According to ML-r2SCAN meta-GGA, β-calcium tetraborate has a vibrational Helmholtz free energy at 100 K of 122 meV per atom. At the ML-r2SCAN+U level, trigonal V₂CoBaNa₂O₈ (space group P3̄) shows a mh* along c of 6 m0. At the ML-r2SCAN+rVV10 level, Bi2GaSnTe6 (space group P3m1) shows a density of 6.9 g cm⁻³. At the ML-r2SCAN meta-GGA level, hexagonal Ti₄Ba₄P₄N₃O₃ (space group P6₃/mmc) shows a net magnetic moment μ of 0.00 μB per atom. According to ML-r2SCAN+rVV10 shifted to the HSE06 gap, tetragonal AlScAg₂Se₄ (space group I4̄) has a photon energy at which the direct absorption coefficient reaches 1 μm⁻¹ of 2.9 eV. According to ML-r2SCAN meta-GGA, cubic Bi₄Au₃Dy₃ (space group I4̄3d) (T = 300 K) has a phonon frequency below which 90% of the heat is carried of 57 cm⁻¹. According to ML-r2SCAN+rVV10, orthorhombic CdZrS₃ (space group Pnma) (T = 300 K) has an anharmonic phonon line width in % of frequency (heat-capacity-weighted average) of 4.3. At the ML-r2SCAN meta-GGA level, Na4PbSn2S6 (space group C2/c) (at 300 K) shows a phonon frequency below which 90% of the heat is carried of 133 cm⁻¹.